# Estimates from a network trained on simulations for real and hypothetical materials

When an AlAsP (P content 25%)/InAlP (In content 37.5%) heterostructure, strained to Al0.25Ga0.75P (001) is calculated with ML-HSE06 with spin–orbit coupling (remark: this method failed a lab check), the conduction band discontinuity ΔE_c (positive if higher in In0.375Al0.625P) is 0.06 eV.
When Ba2VNi3F12 (C2/m) is calculated with ML-r2SCAN+U, the valence-band hole effective mass is 25.7 m0.
We ran ML-r2SCAN+rVV10 on melt-quenched amorphous ZrCaOxNy (Zr:Ca = 66:34, O:N = 73:27) (remark: a learned potential made the glass) and found that its E is 113 GPa.
We ran ML-r2SCAN on monoclinic Cs3S2 (Cm) and found that its E_f is -1.18 eV/atom.
We ran an ML model of a learned potential on melt-quenched amorphous Sr0.52Si0.4Sc0.08O1.44 and found that its mass density is 3.72 g/cm3.
We ran ML-r2SCAN+rVV10 on triclinic Li7SiBi7Br2Cl30 (P-1) and found that its electron effective mass is 1.66 m0.
We ran ML-r2SCAN on the interface between RhGe and 6H-SiC(0001) and found that its interfacial energy per unit area (γ_int) is 1.39 J/m^2.
When orthorhombic In3Sc7N2 (Cmmm) is calculated with ML-r2SCAN, the E_f is -1.09 eV/atom.
We ran ML-DD-RSH-CAM on an Al-for-Se substitution in orthorhombic PaCs3Se4 (Cmmm) (remark: further charges may be stable) and found that its (+1/0) thermodynamic transition level above the valence band edge is 1.73 eV.
When tetragonal W3Rh9Ni4Ga2 (P4/mmm) is calculated with ML-r2SCAN, the B_0 is 262 GPa.
When orthorhombic AsP7N8O8 (Cmcm) is calculated with ML-r2SCAN (remark: without LO-TO splitting), the maximum zone-center phonon frequency (no LO-TO splitting) is 1446 1/cm.
When NaSrAlH6 (F-43m) is calculated with ML-r2SCAN (remark: without LO-TO splitting), the maximum zone-center phonon frequency (no LO-TO splitting) is 1666 1/cm.
We ran ML-r2SCAN with HSE06's shift on a-Co93Ge7 (remark: a learned potential made the glass; this method failed a lab check) and found that its predicted optical band gap E_g from the Tauc plot is 2.99 eV.
We ran ML-r2SCAN on Ba3Ge2B6O16 (P-1) (remark: without LO-TO splitting) and found that its maximum zone-center phonon frequency (no LO-TO splitting) is 1384 1/cm.
We ran ML-r2SCAN+rVV10 on tetragonal MgRbAs (P4/nmm) (remark: without LO-TO splitting) and found that its maximum zone-center phonon frequency (no LO-TO splitting) is 293 1/cm.
We ran ML-HSE06 on tetragonal UAg4O5(100) surface (I4/m) (from the bulk band edges) and found that its ionisation energy is 6.03 eV.